Estimates, from a fitted model

For each compound: ML-estimated volume modulus [gigapascals]; ML-estimated mean atomic volume [Å³]; ML-estimated enthalpy of formation [eV/atom]; ML-estimated total thermal conductivity [W m⁻¹ K⁻¹]
NbP5Sr5 (Cm, No. 8), 49 27.5 -1.18 1.60
Gd3MnRh, 55 24.8 -0.38 2.45
C6Re (Fddd, No. 70), 250 8.98 0.10 59
C2DyLiO6, 80 10.67 -2.40 2.59
Tb0.05Sb0.95, 45 30.1 -0.12 7.4
BaGe2MnO6, 80 14.18 -2.31 2.38
Al2BaPr2S7, 54 23.5 -2.04 0.82
H2Pd, 120 7.39 -0.03 30.4
Ca4N, 28 31.9 -0.54 59
EuN3Ni, 140 11.71 -0.45 7.9
PO2F, 15 14.11 -2.41 3.27
Ge2Nb2Pr, 120 19.76 -0.65 13.8
Zr2.86Br3.9O0.1, 36 26.3 -1.50 1.13
BaBr3, 24 32.4 -1.98 0.66
H2Na, 17 11.94 -0.20 5.00
Ga2Mn3O12Si3, 170 10.16 -2.65 3.64